Properties predicted by machine learning for real and hypothetical materials (not simulated directly):

We ran an ML model of an optimally tuned hybrid with spin-orbit coupling on CdInSbSe (space group R3m) and found that its estimated bandgap is 0.49 eV. When BiRh2S8Ta2 (space group Pmma) is calculated with ML-HSE06, the estimated bandgap is 0.00 eV. We ran ML-HSE06 on Li2Mo3Te4 (space group P-1) and found that its estimated bandgap is 1.40 eV. When CdF4Re (space group Cmc2_1) is calculated with ML-HSE06, the estimated bandgap is 2.24 eV. When CuGeSeS2 (space group P63/mmc) is calculated with ML-HSE06, the estimated bandgap is 0.00 eV. When AlCo11S36Y12 (space group Pm) is calculated with ML-HSE06+D3, the estimated bandgap is 1.41 eV. When Al4Ga6O15Ta5 (space group R-3m) is calculated with ML-HSE06, the estimated bandgap is 0.00 eV. We ran ML-HSE06 on C3H12F3N (space group Pnma) and found that its estimated bandgap is 9.37 eV. When Au16S12SiSn (space group Pna2_1) is calculated with ML-HSE06, the estimated bandgap is 1.98 eV. When Ag2Cl8SrZr (space group P-1) is calculated with ML-HSE06, the estimated bandgap is 3.25 eV. We ran ML-HSE06 on La2O2PSbZn2 (space group Pmma) and found that its estimated bandgap is 0.85 eV. We ran ML-HSE06 on C16H20Mo6N6O22Mg (space group P-1) and found that its estimated bandgap is 3.60 eV. We ran ML-HSE06 on Cr4PdSe8Zn (space group F-43m) and found that its estimated bandgap is 0.00 eV. We ran ML-HSE06 with spin-orbit coupling on Al2GeNa2Se5 (space group P1) and found that its estimated bandgap is 2.70 eV. When Cd6Mg3MnTe12Zn2 (space group Cc) is calculated with ML-HSE06, the estimated bandgap is 2.22 eV. We ran ML-HSE06 on Ge3HfO16SiSn3 (space group C2/m) and found that its estimated bandgap is 3.73 eV.